## YSr (space group P4/nmm, No. 129)
ML-DFT (r2SCAN) results
magnetic moment: 0.003 μB/atom

## GaMgNOF6 (space group P3, No. 143)
ML-HSE06+D3 results
magnetic moment: 0.000 μB/atom

## Sr2Mg24B7PdC2N36 (space group P2221, No. 17)
ML-DFT (r2SCAN) results
magnetic moment: 0.003 μB/atom

## Dy3GaS6 (space group Cmc21)
ML-DFT (r2SCAN) results
remark: 4f moments left out
magnetic moment: 0.000 μB/atom